Estimates, from a fitted model

# ML-estimated Debye characteristic temperature [kelvin]; ML-estimated mean atomic volume [Å³]; ML-estimated melting point [kelvin]; ML-estimated formation energy [eV atom⁻¹]
AgAlSiSe4: 227 24 1110 -0.68
Ho0.98Zr0.02: 189 31 1653 -0.07
CuRh2Se3.6Te0.4: 194 19.3 1207 -0.44
Nb0.68Zr0.32: 203 19.8 2050 -0.05
Ba2Fe0.9Lu0.1ReO6: 355 13.4 1793 -2.49
WNi2Si2: 402 12.2 1602 -0.38
RbNi2S2: 230 19.7 1243 -0.74
AgBeAs: 292 15.5 1223 -0.10
SrBi2: 148 33 1042 -0.67
Si2Ru [Pmmn, #59]: 605 13.8 1781 -0.50
Ta0.84Hf0.16: 241 18.8 2805 -0.02
LaAl4Ge2Rh [P4/mmm, #123]: 373 19.0 1551 -0.67
Ru3SnSb [Pm-3m, #221]: 276 16.8 1570 -0.06
YF2La2Se2O4: 316 16.9 1605 -3.25
Ta0.9Zr0.1: 248 18.6 2914 -0.04
Ba2Co3As2O2 [I4/mmm, #139]: 275 18.0 1535 -1.31